Surrogate-model predictions

film of Tm (0001) [P63/mmc] on YH2 (111) [Fm-3m] / ML-estimated r2SCAN+rVV10 / work of separation 2 J/m²
film of CaTi2O4 (010) [Cmcm] on CuTe (001) [Pmmn] / ML-estimated r2SCAN+rVV10 / work of separation 1 J/m²
film of Rh (100) [Fm-3m] on VRh3 (100) [Pm-3m] / ML-estimated r2SCAN+rVV10 / work of separation 6.8 J/m²
film of AlAs (110) [F-43m] on Sr3As4 (110) [Fdd2] / ML-estimated r2SCAN+rVV10 / work of separation 0.8 J/m²
film of ZrRu (110) [Pm-3m] on TmIn3 (100) [Pm-3m] / ML-estimated r2SCAN+rVV10 / work of separation 2.9 J/m²
I4/mcm W2B(101) on P-3m1 PtSe2(0001) / ML-estimated r2SCAN+rVV10 / work of separation 1.8 J/m²
TiAl (101)/CaSnO3 (001) interface / ML-estimated r2SCAN+rVV10 (remark: this method failed a lab check: a work of adhesion's change between two substrates) / work of separation 3.5 J/m²
Ga (010)/NaCl (110) interface / ML-estimated r2SCAN+rVV10 (remark: this method failed a lab check: a work of adhesion's change between two substrates) / work of separation 0.3 J/m²